Estimated by a model fitted to DFT

We ran surrogate r2SCAN+rVV10 on B2 ErMg (111) grown on orthorhombic Zr₃AlN (010) and found that its work of separation is 3 J/m².

We ran surrogate r2SCAN+rVV10 on β-Ta₂N (101̄0) grown on rhombohedral B (011̄2) (remark: this method failed a lab check: work of separation) and found that its work of separation is 4.73 J/m².

We ran surrogate r2SCAN+rVV10 on tetragonal TiGa₃ (112) grown on cubic In₂O₃ (100) (remark: this method failed a lab check: work of separation) and found that its work of separation is 1.99 J/m².

When NiAs-type RhTe (101̄1) grown on fergusonite GdNbO₄ (010) is calculated with surrogate r2SCAN+rVV10 (remark: this method failed a lab check: work of separation), the work of separation is 0.57 J/m².

We ran surrogate r2SCAN+rVV10 on tetragonal W₅Si₃ (110) grown on cubic LaPt₂ (110) and found that its work of separation is 3.38 J/m².

When P-6m2 NbN(10-12) on P63/mmc Nb2GaC(10-10) is calculated with surrogate r2SCAN+rVV10, the work of separation is 2.51 J/m².

When 4H SiC(0001)B on P63/mmc WS2(0001) is calculated with surrogate r2SCAN+rVV10, the work of separation is 0.57 J/m².

We ran surrogate r2SCAN+rVV10 on monoclinic Ga₂Se₃ (010) grown on cubic ZnSe (100) and found that its work of separation is 0.49 J/m².